{"formula": "Lu3V/amorphous HfO2", "xc": "ML-r²SCAN", "remark": "a learned potential made the glass; this method failed a lab check", "EWF [eV]": 3.32}
{"formula": "MnTi/amorphous Al2O3", "xc": "ML-r²SCAN", "remark": "a learned potential made the glass; this method failed a lab check", "EWF [eV]": 3.68}
{"formula": "crystalline HfTiC2 on amorphous Al2O3 with 4.5 O/nm² between them", "xc": "ML-r²SCAN", "remark": "a learned potential made the glass; this method failed a lab check", "EWF [eV]": 3.65}
{"formula": "HfMg/amorphous ZrO2", "xc": "ML-r²SCAN", "remark": "a learned potential made the glass; this method failed a lab check", "EWF [eV]": 3.57}